Learned estimates of DFT results for materials that may not exist (not simulated directly)

| Compound | Symmetry | Method | Mean longitudinal optical phonon energy [meV] |
|---|---|---|---|
| dipotassium ditungstate (K$_2$W$_2$O$_7$) | P6$_3$/mmc | ML-r2SCAN meta-GGA | 59 |
| K$_3$CoC$_6$P$_6$ | P2$_1$/c | ML-r2SCAN meta-GGA | 15 |
| In$_4$CaBa$_2$B$_2$O$_{14}$ | I$\bar{4}$2m | ML-r2SCAN meta-GGA | 41 |
| barium aluminum fluoride (Ba$_3$Al$_2$F$_{12}$) | Pnnm | ML-r2SCAN meta-GGA | 39 |
| ScLaSi$_2$O$_7$ | C2 | ML-r2SCAN meta-GGA | 67 |
| ScGa3O6 | P-1 | ML-r2SCAN meta-GGA | 76 |
| GaTi$_4$SbO$_{12}$ | P2$_1$2$_1$2$_1$ | ML-r2SCAN meta-GGA | 84 |
| barium dysprosium scandium oxide (Ba$_2$Dy$_4$Sc$_2$O$_{11}$) | P1 | ML-r2SCAN meta-GGA | 63 |
| Ge$_3$S$_2$Se | P3m1 | ML-r2SCAN+rVV10 and r2SCAN | 28 |
| barium yttrium oxide (Ba$_2$Y$_2$O$_5$) | C2/m | ML-r2SCAN meta-GGA | 60 |
| Zn$_2$Mg$_2$As$_2$O | C2/m | ML-r2SCAN meta-GGA | 34 |
| disodium peroxide (Na$_2$O$_2$) | Pnma | ML-r2SCAN meta-GGA | 49 |